Predictions of a model fitted to DFT for real and hypothetical materials (not calculations):

Q: What does ML-r2SCAN meta-GGA give for Sr<sub>2</sub>NdZn (P4/mmm)?
A: The daylight transmittance of a 10 nm film is 41.2 %.

Q: What does ML-r2SCAN meta-GGA give for Ti<sub>2</sub>Hf<sub>2</sub>Pd<sub>3</sub> (C2/m)?
A: The worst-axis resistivity scaling figure of merit ρ<sub>0</sub> × λ is 28.6 ×10⁻¹⁶ Ω m².